## hexagonal ZnS(0001)B [4H polytype]/cubic Fe(110) interface, lattice match 4
ML-r2SCAN+rVV10 results
remark: this method failed a lab check
work of interfacial separation: 2.27 J/m^2

## Ag6GaBi [P4/mmm]
ML-r²SCAN results
unscreened plasma frequency: 6.29 eV